Within ML-r²SCAN+rVV10, ML BiOBr/Ru(0001) is found to have a Wad (unrelaxed) of 0.61 J/m².

Within ML-r²SCAN, Pt3Si2 (P21) is found to have a shear modulus G of 59 GPa.

The (210) surface of ZrNbCoNiSi2 (Pmn21) was studied in ML-r²SCAN, where its specific surface energy equals 2.39 J/m².

Within ML-HSE06 + SOC, the ZnSe/In0.1875Ga0.8125As heterojunction, pseudomorphic on GaAs(001) (remark: this method failed a lab check) is found to have a valence band offset (ZnSe relative to In0.1875Ga0.8125As) of -0.97 eV.